Surrogate-model predictions

Formula, Case, Method, Stabilization energy of the pair in As_O(+3) + N_O(-1) → As_O–N_O(+2) [eV]
polar orthorhombic HfO2, complex of As at an O site and N at an O site, ML-HSE06, 2.31